Crystal & Functional & Remark & Static dielectric constant \\
\hline
Ge$_{24}$Te$_{15}$Se$_{61}$ glass & ML-r²SCAN & a learned potential made the glass & 10 \\